Estimates, from a fitted model

Hi all, just a reminder that the ML-estimated C_33 of TbScNiGa₂ is 100 GPa.

The ML-estimated C33 of SrPdCl₆ is 8.8 GPa at ambient temperature.